We used a machine-learned model to estimate what the named method would give for every value below; these are not calculations or measurements. Some random noise has been added.

The predicted solute segregation energy (energy with the dopant at its preferred interface site less that with it in the semiconductor) for an interface between HfZn2 and Si(110) containing an interstitial Co atom (remark: an idealized interface), using surrogate r2SCAN, is -2.57 eV.
For a system consisting of a single Sb atom replacing Si at the boundary between Si(110) and a film of ScGa3 (remark: an idealized interface), the surrogate r2SCAN dopant segregation energy (positive if the dopant prefers the semiconductor interior to every interface site) is -1.08 eV.
For reference, the surrogate r2SCAN bulk-to-interface segregation energy for an extra Cr atom between lattice sites in the interfacial region of Zr2Si/SiGe(110) (remark: an idealized interface) is about -1.99 eV.
Surrogate r2SCAN puts the segregation energy (negative when the best interface site is more stable than a site inside the semiconductor) for an extra Fe atom between lattice sites at the junction of CoSi and SiGe(110) (remark: an idealized interface) at about -3.1 eV.
If surrogate r2SCAN is used for P at a site normally held by Si placed at the Pt-on-SiGe(001) interface (remark: an idealized interface), the resulting interface segregation energy (lowest-energy interface site minus semiconductor bulk site) is -1.06 eV.
Within surrogate r2SCAN, the dopant segregation energy for an interface between TiAl and Si(001) containing interstitial Na (remark: an idealized interface) comes to -1.0 eV.
Surrogate r2SCAN | the Ru2Si (Co2Si type)/Ge(110) heterointerface hosting interstitial Ni (remark: an idealized interface) | segregation energy (negative when the best interface site is more stable than a site inside the semiconductor) | -2.32 eV
